# Predictions of a model fitted to DFT for materials that may not exist

1. non-crystalline Ta₀.₆Ti₀.₂₉Si₀.₁₁O₂.₃: ML-r2SCAN+rVV10 (remark: a learned potential made the glass) formation energy -3.1 eV/atom
2. Ti₀.₈Al₀.₂O₁.₉ on a 4H-SiC substrate: ML-r2SCAN with hybrid band edges (remark: a learned potential made the glass; this method failed a lab check) electron barrier -0.3 eV